Estimates, from a fitted model

For each compound: ML-estimated thermal conductivity λ [W/(m K)]; ML-estimated atomic volume [Å³]; ML-estimated point of fusion [K]
EuNa2SnSe4 [Ama2] = 0.94 27.7 1111
SmAs2Pd = 8.6 19.82 1473
CsBi3O5 = 1.01 20.1 1059
NaBiSeO [P4/nmm] = 0.95 20.5 1068
RbSm(WO4)2 = 2.46 13.98 1576
Rb9BiS6 = 0.57 35.0 1006
DyNb2I3Cl10 = 0.68 30.7 635
Co0.4Bi2.6O4 = 1.18 15.87 1145
Cs3LaSb2 = 0.58 47.8 1077
AgBiPd = 16.5 19.55 939
RbNa2As = 1.08 28.0 907
Zr3In6Sb3Se11 = 0.99 26.8 1208
SrAl9Ni2 = 46.4 17.80 1300
CaH4SeO6 = 1.37 10.94 712
HgSe0.67S0.33 = 0.72 26.9 1028
Zr0.82Er0.18O1.926 [Fm-3m] = 1.87 12.03 2456
CdSiPbSe4 = 0.60 26.3 1087
Na2SrMg2Ge2As4 = 1.64 23.9 1114
TbAgSnTe3 = 0.59 29.5 1162
Ge3NiP4 = 8.5 18.66 1024
Bi3Pd = 10.9 26.9 672
Ba9Ge2O22S3 = 1.27 16.79 1643
Na2TiO3 = 2.85 13.04 1273
SnS5 = 2.16 25.0 579